Estimates, from a fitted model

For each compound: ML-estimated indentation hardness [HV]; ML-estimated bulk modulus [gigapascals]; ML-estimated elastic modulus [GPa]; ML-estimated Debye temperature [K]
Cu2CdGaSe4: 230, 62, 64, 232
Na2LiTbBr2O8: 280, 42, 57, 332
P63/mmc Rh3Ni: 150, 240, 310, 454
TiB4: 3600, 240, 480, 1163
AsO8: 170, 11, 21, 225
SrNdCuTe3: 180, 40, 50, 184
Dy4PtCu: 290, 68, 62, 185
KRu4Sb10Pb2: 400, 90, 110, 229
CrO: 900, 150, 160, 513
SrCu3C: 390, 90, 100, 279
PrO6: 280, 29, 39, 250
Hf2As2O: 640, 100, 100, 231
CdGe4Te3: 200, 39, 49, 198
GaAgSb2Se6: 170, 29, 37, 172
Ti0.59W0.41C: 3400, 310, 520, 719
CrYFeCoNi: 450, 110, 130, 306
OsNb: 380, 270, 260, 326
NaSi0.48Ge0.52: 210, 25, 30, 270
PPdPt: 400, 190, 90, 206
H2CO3: 130, 11, 21, 318
Cr3Ir2C: 1000, 280, 330, 416
Mn3.01Sn0.99: 410, 64, 110, 289
Ti0.3W0.7C: 3000, 370, 521, 620
lanthanum digermanide: 290, 71, 70, 245